Surrogate-model predictions

We ran ML-r2SCAN+rVV10 on amorphous P16Te84 (remark: a learned potential made the glass) and found that its density is 5.4 g/cm³.
We ran ML-r2SCAN+rVV10 on amorphous Si91Fe9 oxynitride with 92% N (remark: a learned potential made the glass) and found that its density is 3.2 g/cm³.
When amorphous Hf68Cu32 oxide is calculated with ML-r2SCAN+rVV10 (remark: a learned potential made the glass), the density is 8.8 g/cm³.
When amorphous In60Zn28Ge12 oxide is calculated with ML-r2SCAN+rVV10 (remark: a learned potential made the glass), the density is 6.3 g/cm³.
When amorphous S66Zr13B11Sr10 oxynitride with 62% N is calculated with ML-r2SCAN+rVV10 (remark: a learned potential made the glass), the density is 3.6 g/cm³.
When amorphous Ge30Se47S23 is calculated with ML-r2SCAN+rVV10 (remark: a learned potential made the glass), the density is 3.6 g/cm³.
We ran ML-r2SCAN+rVV10 on amorphous 78.1ZrO2·17.7TeO2·4.2Al2O3 (remark: a learned potential made the glass) and found that its density is 5.3 g/cm³.
When amorphous Ga15Te35Se50 is calculated with ML-r2SCAN+rVV10 (remark: a learned potential made the glass), the density is 5.0 g/cm³.
We ran ML-r2SCAN+rVV10 on amorphous Si0.78Ba0.15Y0.07O1.275N0.36 (remark: a learned potential made the glass) and found that its density is 3.3 g/cm³.
When Ni61Au29Ca10 glass is calculated with ML-r2SCAN (remark: a learned potential made the glass), the density is 11.3 g/cm³.
When amorphous (Al2O3)0.53(B2O3)0.47 is calculated with ML-r2SCAN+rVV10 (remark: a learned potential made the glass), the density is 2.6 g/cm³.
We ran ML-r2SCAN+rVV10 on amorphous 57.5MgO·19.8Nb2O5·22.8SrO (remark: a learned potential made the glass) and found that its density is 4.2 g/cm³.
We ran ML-r2SCAN+rVV10 on amorphous (Ga2O3)0.67(In2O3)0.33 (remark: a learned potential made the glass) and found that its density is 5.9 g/cm³.
We ran ML-r2SCAN on amorphous Si15B16P69 (remark: a learned potential made the glass) and found that its density is 3.2 g/cm³.
We ran ML-r2SCAN on Ta56Fe37Al7 glass (remark: a learned potential made the glass) and found that its density is 13.5 g/cm³.
When amorphous B55S45 oxide is calculated with ML-r2SCAN+rVV10 (remark: a learned potential made the glass), the density is 2.5 g/cm³.